# Properties predicted by machine learning for real and hypothetical materials (not first-principles results)

crystal  method  remark  result
ZnxCd1−xSe (x = 0.4375)–GaAs1−xSbx (x = 0.25) heterointerface grown on AlSb(001)  ML-HSE06 + SOC  this method failed a lab check  electron barrier from the first layer into the second -0.2 eV
hafnium oxide covered by Mg3Au  ML-r²SCAN  a learned potential made the glass; this method failed a lab check  effective work function 3.3 eV